Estimated by a model fitted to DFT

Within estimated HSE06, a single Cr interstitial as a nearest neighbour of C on the O sublattice in monoclinic HfO2 is found to have a charge-conserving binding energy for C_O(+1) + Cr_i(+1) → C_O–Cr_i(+2) of 1.93 eV.